ML-r2SCAN meta-GGA gives non-crystalline SnGeZnOx (Sn:Ge:Zn = 49:42:9) (remark: a learned potential made the glass) a static dielectric constant of 11.8.
ML-r2SCAN meta-GGA predicts that C₁₀H₁₄O₄Pd (No. 14) has an electronic permittivity of 2.93.
ML-r2SCAN meta-GGA predicts that RaSeO3 (P21/m) has an electron effective mass of 1.41 electron masses.
ML-r2SCAN meta-GGA predicts that AuGaSe (No. 216) has a formation energy of -0.20 eV per atom.